ML-HSE06 predicts that monoclinic ordered HfTe1.5S1.5 (Pm, monoclinic) has an estimated energy band gap of 0.04 eV.

ML-r2SCAN predicts that the 4H-SiC (0001)–YCo5 interface has an interface energy of 1.73 J/m2.

ML-HSE06 gives NaInHfTe3 (Fm-3m) an estimated energy band gap of 0.09 eV.

ML-r2SCAN+rVV10 predicts that a-Ge-Se-As-Te (32 at.% Se, 27 at.% As and 9 at.% Te, balance Ge) (remark: a learned potential made the glass) has a dens. of 4.77 g/cm3.

ML-r2SCAN gives orthorhombic NbAgS3 (Cmcm, orthorhombic) an orientation-averaged linear expansion coefficient α(300 K) of 11.6 10⁻⁶/K.

ML-r2SCAN+rVV10 predicts that a-La-Si-O (cation ratio La:Si = 67:33) (remark: a learned potential made the glass) has a Young's modulus of 78 GPa.

ML-r2SCAN+U predicts that a (10-14) slab of kutnohorite CaMnC2O6 (from the bulk band edges) has an ionization potential (IP) of 5.90 eV.

ML-r2SCAN+rVV10 predicts that monoclinic Cu2RbCs5Sb2As2 (C2/m, monoclinic) (temperature: 300) has a Tr(κL)/3 of the isotopically pure material at room temperature (BTE, r2SCAN functional) of 0.36 W/m·K.

ML-r2SCAN gives a (121) slab of orthorhombic CoPtEr (Imma, orthorhombic) a specific surface energy of 1.72 J/m2.

ML-r2SCAN predicts that a (104) slab of tetragonal Ga2Ru3Zr (P4/mmm, tetragonal) has an E_vac − EF of 4.51 eV.

ML-r2SCAN gives a (10-10) slab of hexagonal PbLaTb (P63mc, hexagonal) a specific surface energy of 0.94 J/m2.

ML-r2SCAN gives an amorphous SiO2/HfO2 stack with a layer of scandium oxide at a cation areal density of 10.9×10¹⁴ cm⁻² (remark: a learned potential made the glass; this method failed a lab check; the HfO2 is largely crystalline) a Vth change of -0.118 V.